Calculated results with some random noise added

| Compound | System | Method | Result |
|---|---|---|---|
| hexagonal GaN | As occupying one N site directly beside an extra Be atom between lattice sites | approximate HSE06 | binding energy (positive if they attract) (As_N(0) + Be_i(+2) → As_N–Be_i(+2)) 0.05 eV |
| zinc-blende GaP | N on P's site next to Zn on Ga's site | approximate HSE06 | fixed-charge binding energy for N_P(0) + Zn_Ga(-1) → N_P–Zn_Ga(-1) 0.6 eV |
| hafnon, HfSiO4 | 1NN complex of a vacancy left by a missing O atom with the O monovacancy | approximate HSE06 | stabilization energy of the pair in v_O(+2) + v_O(+2) → v_O–v_O(+4) 0.74 eV |
| β-Ga2O3 | N-on-O substitution adjacent to a vacant O site | approximate HSE06 | pair binding energy for a Fermi level at the host's own trapped hole's level -3.16 eV |